Output of a DFT surrogate for known or invented materials (not calculations):

compound & symmetry & method & λ × ρ$_0$ [×10⁻¹⁶ Ω m²] \\
\hline
Pt14FeCr & P4/mmm & ML-DFT (r2SCAN) & 7.5 \\
Ti$_2$CoPt & P-6 & ML-DFT (r2SCAN) & 22.0 \\
BaPd$_2$Bi$_{10}$ & Fmmm & ML-DFT (r2SCAN) & 22.3 \\
Er6Sc2Ga2Pt & R3m & ML-r2SCAN+rVV10 & 39.5 \\
CrFe6Pd24Se4 & P4/mmm & ML-DFT (r2SCAN) & 25.5 \\
Hf$_2$Ir$_4$Pt & C2/m & ML-DFT (r2SCAN) & 16.0 \\
Ca$_3$Fe$_4$Si$_4$ & I-43m & ML-DFT (r2SCAN) & 44.9 \\
Sc$_4$Au$_7$Zn$_6$ & Im-3m & ML-DFT (r2SCAN) & 19.4 \\
HfZrTa2Mn8 & P2/m & ML-DFT (r2SCAN) & 31.4 \\
LaNi6As4 & Cm & ML-DFT (r2SCAN) & 18.7 \\
Au$_2$PdSn & I-4m2 & ML-DFT (r2SCAN) & 10.8 \\
Ba$_2$PdAuNi$_4$ & Amm2 & ML-DFT (r2SCAN) & 23.2 \\
Sc$_4$MnGa & P-1 & ML-DFT (r2SCAN) & 36.5 \\
LaYCo$_2$ & Amm2 & ML-DFT (r2SCAN) & 55.1 \\
Ge4Rh5Pd & P4/mmm & ML-DFT (r2SCAN) & 13.8 \\
K$_3$Ta$_2$TcW$_{10}$O$_{32}$F$_5$ & P4/mmm & ML-DFT (r2SCAN) & 40.5 \\